Machine-learning estimates, not calculations

Within ML-predicted r²SCAN+rVV10, Pm-3m Ni3Si(110) on Pm-3n V3Sb(110) is found to have an interfacial work of separation of 6.3 J/m2.
a film of AuSn₄ (110) [Ccce] on Ti₂Se (110) [Pnnm] was studied in ML-predicted r²SCAN+rVV10, where its interfacial work of separation equals 2.4 J/m2.
a film of Ga₂O₃ (011̄2) [R3̄c] on Ca₂Ge (001) [Pnma] was studied in ML-predicted r²SCAN+rVV10, where its interfacial work of separation equals 1.8 J/m2.
a film of Cu (111) [Fm3̄m] on Zr₂InN (101̄0) [P6₃/mmc] was studied in ML-predicted r²SCAN+rVV10, where its interfacial work of separation equals 1.9 J/m2.